Surrogate-model predictions

Compound, Symmetry, System, Method, Remark, Result
monoclinic HfO2, -, one Sn atom in place of a host Hf atom directly beside the Li-on-Hf substitution, estimated HSE06, shallow levels aren't counted, ε(-1/-3) − E_V 1.8 eV
4H-SiC, P63mc, O replacing a C atom paired with a Na interstitial, estimated HSE06, shallow levels aren't counted, E(+3/+2) − E_VBM 1.14 eV
wurtzite AlN, -, Zn replacing an Al atom paired with interstitial Ni, surrogate HSE06, shallow levels aren't counted, ε(0/-1) above the valence band maximum 3.27 eV
theta-Al2O3, -, complex of Re substituting for Al and Si on the Al site, estimated HSE06, shallow levels aren't counted, thermodynamic charge transition level (0/-1) from the valence band 6.25 eV
monoclinic ZrO2, -, Ti at a site normally held by Zr and a single Sn atom replacing Zr on neighbouring sites, surrogate HSE06, shallow levels aren't counted, thermodynamic charge transition level (+2/+1) from the valence band 0.19 eV
hexagonal La2O3, -, N_O-Re_La pair, estimated HSE06, shallow levels aren't counted, position of the +7/+5 level above the VBM 1.13 eV
β-Ga2O3, C2/m, single Lu atom replacing Ga immediately neighbouring an extra O atom between lattice sites, ML-HSE06, shallow levels aren't counted, transition level above valence band (+1/0) 1.39 eV
HfZrO4, Pc, "Sr_Hf-W_Hf complex, an ordered alloy", surrogate HSE06, shallow levels aren't counted, ε(0/-1) − E_V 3.45 eV
bixbyite In2O3, -, nearest-neighbour configuration of one Ca atom in place of a host In atom and an extra O atom between lattice sites, ML-estimated HSE06, shallow levels aren't counted, location of ε(0/-1) above the valence band edge 1.66 eV
germanium, -, antimony replacing a germanium atom next to a Li_i interstitial, estimated HSE06, shallow levels aren't counted, energy of the +2/0 transition above the valence band top 0.64 eV
zinc-blende GaP, -, Re at a site normally held by Ga and Si on the P sublattice side by side, surrogate HSE06, shallow levels aren't counted, "0/-1 level, VBM-referenced 1.46 eV"
alpha-quartz SiO2, P3221, Cd on the Si sublattice paired with the N interstitial at nearest-neighbour distance, estimated HSE06, shallow levels aren't counted, thermodynamic -2/-3 level above the valence band 5.76 eV
wurtzite GaN, P63mc, "extra, interstitial Cl atom beside substitutional Sn on the Ga sublattice", ML-estimated HSE06, shallow levels aren't counted, "+1/0 level, VBM-referenced 1.95 eV"
anatase TiO2, -, Al occupying one Ti site as a nearest neighbour of the Si-on-Ti substitution, ML-predicted HSE06, shallow levels aren't counted, ε(0/-1) above the valence band maximum 0.87 eV
bulk 2H-WSe2, -, substitutional As on the W sublattice next to substitutional Ta on the W sublattice, estimated HSE06, shallow levels aren't counted, thermodynamic 0/-1 level above the valence band 0.53 eV
beta-Si3N4, -, B replacing a Si atom paired with Te substituting for N, surrogate HSE06, shallow levels aren't counted, ε(0/-2) referenced to the valence band edge 5.33 eV
"SiGe, ordered as zinc blende (the real alloy is random)", -, Li replacing a Si atom paired with O substituting for Si, ML-estimated HSE06, shallow levels aren't counted, ε(+1/0) above the valence band maximum 0.1 eV
diamond cubic Si, Fd-3m, V_Si-Co_i pair, ML-estimated HSE06, shallow levels aren't counted, +1/0 charge-state transition energy above the VBM 0.13 eV
hexagonal GeO2, -, nearest-neighbor pair of Y substituting for Ge and Si in place of one Ge atom, estimated HSE06, shallow levels aren't counted, ε(+2/+1) above the valence band maximum 0.54 eV
zinc-blende ZnTe, -, interstitial C next to interstitial C, ML-estimated HSE06, shallow levels aren't counted, ε(+2/0) above the valence band maximum 0.04 eV
fluorite CaF2, -, Ag in place of one Ca atom paired with a missing Ca atom, surrogate HSE06, shallow levels aren't counted, ε(-1/-2) referenced to the valence band edge 2.26 eV
antiferrodistortive SrTiO3, -, 1NN complex of Mg on the Ti sublattice with Cd at a site normally held by Sr, surrogate HSE06, shallow levels aren't counted, E(+1/0) − E_VBM 0.4 eV